# Surrogate-model predictions for materials that may not exist (not first-principles results)

crystal & theory & remark & formation energy [eV/atom] \\
\hline
S-In-Te glass (14 at.% In and 8 at.% Te, balance S) & ML-r2SCAN+rVV10 & a learned potential made the glass & -0.11 \\
Y₄₇.₉O₁₂.₅N₃₉.₆ glass & ML-r2SCAN+rVV10 & a learned potential made the glass & -2.10 \\
non-crystalline Fe-B-Ni (7 at.% B and 4 at.% Ni, balance Fe) & ML-r2SCAN & a learned potential made the glass & 0.10 \\
Si₂₁.₇Ca₁₆.₆B₄.₃O₃₉N₁₈.₄ glass & ML-r2SCAN+rVV10 & a learned potential made the glass & -2.50 \\
Zr₃Si₅H₂ glass (1.820 g/cc) & ML-r2SCAN+rVV10 & a learned potential made the glass & -0.26 \\
Si₀.₈₅₅C₀.₁₄₅:H glass (24 at.% H, 2.402 g/cc) & ML-r2SCAN+rVV10 & a learned potential made the glass & 0.22 \\
amorphous Mo77Ba23 oxide & ML-r2SCAN+rVV10 & a learned potential made the glass & -2.53 \\
magnesium zirconium oxide glass (Mg₀.₅₃Zr₀.₄₇O₁.₄₇) & ML-r2SCAN+rVV10 & a learned potential made the glass & -3.32 \\
S-Ag-Te glass (32 at.% Ag and 28 at.% Te, balance S) & ML-r2SCAN+rVV10 & a learned potential made the glass & 0.02 \\
amorphous Ta46La37Mg10Hf7 oxide & ML-r2SCAN+rVV10 & a learned potential made the glass & -3.39 \\
Al₂₀.₉Mg₂₀.₅Y₇.₃O₂₈.₂N₂₃.₁ glass & ML-r2SCAN+rVV10 & a learned potential made the glass & -2.27 \\
S-Ge-Sb glass (34 at.% Ge and 28 at.% Sb, balance S) & ML-r2SCAN+rVV10 & a learned potential made the glass & -0.07 \\
amorphous Zn53Sb47 oxide & ML-r2SCAN+rVV10 & a learned potential made the glass & -1.58 \\
Si₃₅.₅Al₄.₄O₂₅.₃N₃₄.₉ glass & ML-r2SCAN+rVV10 & a learned potential made the glass & -1.79 \\
boron aluminum silicon gallium oxide glass (B₀.₃₂Al₀.₂₉Si₀.₂₅Ga₀.₁₄O₁.₆₂₅) & ML-r2SCAN+rVV10 & a learned potential made the glass & -2.73 \\
indium germanium gallium oxide glass (In₀.₅₈Ge₀.₂₃Ga₀.₁₉O₁.₆₁₅) & ML-r2SCAN+rVV10 & a learned potential made the glass & -1.82 \\
lanthanum hafnium titanium oxide glass (La₀.₅Hf₀.₂₈Ti₀.₂₂O₁.₇₅) & ML-r2SCAN+rVV10 & a learned potential made the glass & -3.70 \\
Zr₂₂.₁Hf₁₄.₁O₄₆.₆N₁₇.₂ glass & ML-r2SCAN+rVV10 & a learned potential made the glass & -3.11 \\
non-crystalline Co-B-Hf-P (22 at.% B, 15 at.% Hf and 5 at.% P, balance Co) & ML-r2SCAN & a learned potential made the glass & -0.22 \\
silicon calcium zirconium oxide glass (Si₀.₅₈Ca₀.₂₆Zr₀.₁₆O₁.₇₄) & ML-r2SCAN+rVV10 & a learned potential made the glass & -3.20 \\
Te-Sb-Ge glass (13 at.% Sb and 12 at.% Ge, balance Te) & ML-r2SCAN+rVV10 & a learned potential made the glass & 0.06 \\
Si-Ta-O glass (cation ratio Si:Ta = 94:6) & ML-r2SCAN+rVV10 & a learned potential made the glass & -2.99 \\
Si₂₇.₂Al₁₇.₄O₅N₅₀.₄ glass & ML-r2SCAN+rVV10 & a learned potential made the glass & -1.34 \\
zinc germanium tin oxide glass (Zn₀.₆₃Ge₀.₂₇Sn₀.₁O₁.₃₇) & ML-r2SCAN+rVV10 & a learned potential made the glass & -1.66 \\
As-Te-Ge glass (29 at.% Te and 25 at.% Ge, balance As) & ML-r2SCAN+rVV10 & a learned potential made the glass & 0.09 \\
Te-Sb-As-Ge glass (29 at.% Sb, 13 at.% As and 4 at.% Ge, balance Te) & ML-r2SCAN+rVV10 & a learned potential made the glass & 0.04 \\
Si₃₅.₇Zr₄.₄O₁₉.₂N₄₀.₇ glass & ML-r2SCAN+rVV10 & a learned potential made the glass & -1.67 \\
silicon aluminum boron zirconium oxide glass (Si₀.₄₄Al₀.₂₇B₀.₁₆Zr₀.₁₃O₁.₇₈₅) & ML-r2SCAN+rVV10 & a learned potential made the glass & -3.02 \\
Si₀.₅₉₄B₀.₁₁₆N₀.₂₉:H glass (31 at.% H, 2.011 g/cc) & ML-r2SCAN+rVV10 & a learned potential made the glass & -0.28 \\
P-B-H glass (31 at.% B and 30 at.% H, balance P, 1.929 g/cc) & ML-r2SCAN+rVV10 & a learned potential made the glass & 0.05 \\
aluminum silicon potassium oxide glass (Al₀.₆₃Si₀.₃₃K₀.₀₄O₁.₆₂₅) & ML-r2SCAN+rVV10 & a learned potential made the glass & -3.09 \\
amorphous Cr66Ti28Ga6 oxide & ML-r2SCAN+rVV10 & a learned potential made the glass & -2.39 \\